Estimates for ideal, clean interfaces

Q: What does estimated r²SCAN+rVV10 give for cubic YRh2 (111) grown on orthorhombic cobalt monoboride (001)?
A: The ideal work of separation is 4.21 J/m^2.

Task: estimate the estimated r²SCAN+rVV10 result for cubic copper (110) grown on tetragonal CaGeN2 (110) (remark: this method failed a lab check: work of separation).
Answer: ideal work of separation 1.97 J/m^2

Task: estimate the estimated r²SCAN+rVV10 result for tetragonal magnesium fluoride (110) grown on cubic YNiSb (110).
Answer: ideal work of separation 1.18 J/m^2

Task: estimate the estimated r²SCAN+rVV10 result for calcium (111) bonded to hafnium carbide (110) (remark: this method has passed no lab check, and failed one on pairs that react).
Answer: ideal work of separation 2.98 J/m^2

Q: What does estimated r²SCAN+rVV10 give for tetragonal tin (101) grown on orthorhombic niobium monoboride (010)?
A: The ideal work of separation is 3.35 J/m^2.

Task: estimate the estimated r²SCAN+rVV10 result for yttrium (0001) bonded to hafnium silicate (101) (remark: this method failed a lab check: a work of adhesion's change between two substrates).
Answer: ideal work of separation 1.98 J/m^2

Task: estimate the estimated r²SCAN+rVV10 result for cubic trichromium silicide (100) grown on tetragonal boron phosphate (100) (remark: this method failed a lab check: work of separation).
Answer: ideal work of separation 0.73 J/m^2

Task: estimate the estimated r²SCAN+rVV10 result for cubic nickel disilicide (110) grown on cubic platinum (100).
Answer: ideal work of separation 4.49 J/m^2

Task: estimate the estimated r²SCAN+rVV10 result for tetragonal Nb5Te4 (100) grown on tetragonal lithium hydroxide (001) (remark: this method failed a lab check: work of separation).
Answer: ideal work of separation 0.11 J/m^2

Task: estimate the estimated r²SCAN+rVV10 result for R-3m PtCoO2(11-20) on P3121 IrGe4(10-11).
Answer: ideal work of separation 2.23 J/m^2

Q: What does estimated r²SCAN+rVV10 give for tetragonal ditantalum boride (001) grown on cubic lithium selenide (110) (remark: this method failed a lab check: work of separation)?
A: The ideal work of separation is 1.22 J/m^2.

Q: What does estimated r²SCAN+rVV10 give for cubic HoMg (110) grown on cubic TiIr3 (100)?
A: The ideal work of separation is 4.33 J/m^2.

Task: estimate the estimated r²SCAN+rVV10 result for orthorhombic bismuth indate (010) grown on cubic magnesium stannide (110).
Answer: ideal work of separation 1.85 J/m^2

Q: What does estimated r²SCAN+rVV10 give for tetragonal tin monoxide (001) grown on rhombohedral NaHoS2 (10-14)?
A: The ideal work of separation is 0.44 J/m^2.

Task: estimate the estimated r²SCAN+rVV10 result for tetragonal iridium oxide (110) grown on hexagonal zirconium (10-10).
Answer: ideal work of separation 6.3 J/m^2

Q: What does estimated r²SCAN+rVV10 give for cubic PdCu3 (100) grown on cubic Sr3SnO (100)?
A: The ideal work of separation is 2.15 J/m^2.

Task: estimate the estimated r²SCAN+rVV10 result for Pm-3m TbZn(100) on R-3m PtCoO2(01-12).
Answer: ideal work of separation 3.91 J/m^2

Task: estimate the estimated r²SCAN+rVV10 result for I4/mcm Hf2Si(001) on Pnnm CaBr2(010) (remark: this method failed a lab check: work of separation).
Answer: ideal work of separation 0.86 J/m^2

Q: What does estimated r²SCAN+rVV10 give for cubic TbHg (110) grown on tetragonal Nb3Si2 (100)?
A: The ideal work of separation is 2.77 J/m^2.

Q: What does estimated r²SCAN+rVV10 give for cubic iridium (100) grown on cubic cadmium sulfide (110) (remark: this method failed a lab check: work of separation)?
A: The ideal work of separation is 2.18 J/m^2.

Task: estimate the estimated r²SCAN+rVV10 result for orthorhombic calcium zirconate (001) grown on silicon carbide (110) [F-43m].
Answer: ideal work of separation 2.2 J/m^2

Q: What does estimated r²SCAN+rVV10 give for tetragonal pentamolybdenum trisilicide (100) grown on hexagonal YCo5 (10-10)?
A: The ideal work of separation is 4.42 J/m^2.

Task: estimate the estimated r²SCAN+rVV10 result for cubic HoMg (110) grown on orthorhombic Rb2PtS2 (001) (remark: this method failed a lab check: work of separation).
Answer: ideal work of separation 0.54 J/m^2

Task: estimate the estimated r²SCAN+rVV10 result for hexagonal AuSn (10-11) grown on rhombohedral ZnPdF6 (12-32) (remark: this method failed a lab check: work of separation).
Answer: ideal work of separation 2.39 J/m^2

Task: estimate the estimated r²SCAN+rVV10 result for rhombohedral bismuth (0001) grown on orthorhombic chromium monoboride (111).
Answer: ideal work of separation 1.22 J/m^2

Task: estimate the estimated r²SCAN+rVV10 result for hexagonal PtSn (10-10) grown on hexagonal CaAgAs (10-10) (remark: this method failed a lab check: work of separation).
Answer: ideal work of separation 1.46 J/m^2

Q: What does estimated r²SCAN+rVV10 give for orthorhombic silicon disulfide (010) grown on tetragonal copper indium sulfide (110)?
A: The ideal work of separation is 0.2 J/m^2.

Q: What does estimated r²SCAN+rVV10 give for cubic ScPd3 (111) grown on orthorhombic Y3Ge4 (001)?
A: The ideal work of separation is 2.58 J/m^2.

Task: estimate the estimated r²SCAN+rVV10 result for CuAu (101) bonded to tungsten disilicide (110) (remark: this method has passed no lab check, and failed one on pairs that react).
Answer: ideal work of separation 2.92 J/m^2

Q: What does estimated r²SCAN+rVV10 give for hexagonal rhenium (0001) grown on trigonal praseodymium oxysulfide (01-11) (remark: this method failed a lab check: work of separation)?
A: The ideal work of separation is 1.49 J/m^2.

Q: What does estimated r²SCAN+rVV10 give for cubic triiron aluminide (110) grown on tetragonal tin (100)?
A: The ideal work of separation is 2.3 J/m^2.

Q: What does estimated r²SCAN+rVV10 give for tetragonal MnPd (101) grown on rhombohedral KYS2 (0001) (remark: this method failed a lab check: work of separation)?
A: The ideal work of separation is 0.39 J/m^2.